compound, symmetry, case, theory, remark, result
2L-SiO, -, -, ML-r²SCAN+rVV10, this method failed a lab check, work of adhesion (Wad) 0.303 J m-2
"Na0.5Ag0.5Ta0.5Nb0.5O3/Ba0.5Sr0.5TiO3 interface, strained to LaAlO3 (001)", -, -, an ML model of a dielectric-dependent hybrid+SOC, this method failed a lab check, electron barrier from Na0.5Ag0.5Ta0.5Nb0.5O3 into Ba0.5Sr0.5TiO3 0.15 eV
C, P63/mmc, dilute solid solution of aluminum, ML-r²SCAN+rVV10, -, solution energy relative to the elemental solute 6.03 eV
rubidium chromium fluoride RbCr2F7, P2/m, -, ML-HSE, -, estimated bandgap energy 4.94 eV
LiAuCO3, P21/c, O vacancy, ML-HSE, further charges may be stable, (0/+) charge transition level above the VBM 0.16 eV
calcium vanadium oxide Ca3VO4, Cmmm, -, ML-GW (G₀W₀@r²SCAN), -, estimated bandgap energy 3.25 eV
Pd-Ni-Ir compound PdNiIr2, P4/mmm, -, "ML-r²SCAN, quasi-harmonic to first order", -, direction-averaged linear expansion coefficient αL(300 K) computed with the r2SCAN functional 8.9 ×10⁻⁶ K⁻¹
"β-AlIn0.25Ga0.75O3/β-Al0.5In0.25Ga1.25O3 interface, strained to β-In0.5Ga1.5O3 (−201)", -, -, an ML model of a dielectric-dependent hybrid+SOC, this method failed a lab check, hole barrier from β-AlIn0.25Ga0.75O3 into β-Al0.5In0.25Ga1.25O3 -0.19 eV